{"formula": "RuTe2", "sg": "Pa-3", "case": "substitutional Br impurity at the Te site", "xc": "ML-DD-RSH-CAM", "remark": "further charges may be stable", "transition level above valence band (+1/0) [eV]": 0.66}